Predictions of a model fitted to DFT for real and hypothetical materials (not first-principles results)

ML-r2SCAN run on glassy Mg25Si12.5Ti4.2O58.3 (remark: a learned potential made the glass) finished: energy of formation = -2.95 eV per atom
ML-r2SCAN+U run on PbMn2O4 [I41/amd] finished: hole effective mass mh* = 1.99 m0
ML-r2SCAN run on Sr4Ga12Pt2Pb2Au [P4/mmm] finished: shear modulus μ = 27.2 GPa
ML-r2SCAN run on ordered Sr0.5Ba0.5O(01-12) slab [P3_121] finished: ionisation energy = 3.09 eV
ML-HSE06 + SOC run on interface of Ge with In0.625Al0.125Ga0.25As0.25P0.75, pseudomorphic on GaAs(110) (remark: this method failed a lab check) finished: valence band offset Ev(first layer) − Ev(second layer) = 0.81 eV
ML-r2SCAN+rVV10 with HSE06 band edges run on SnCd6Te3S4 [Pmmn], Cd vacancy (VCd), in the growth regime where the defect forms most readily (remark: further charges may be stable) finished: defect formation energy with EF halfway between the VBM and CBM = 0.65 eV
ML-r2SCAN+rVV10 with HSE06 band edges run on PbS(110)/CsS(011) junction finished: valence band offset Ev(film) − Ev(substrate) = 0.60 eV
ML-r2SCAN with HSE06's shift run on amorphous Si65Zn26Al9 oxide (remark: a learned potential made the glass; this method failed a lab check) finished: estimated optical band gap (Tauc) = 4.87 eV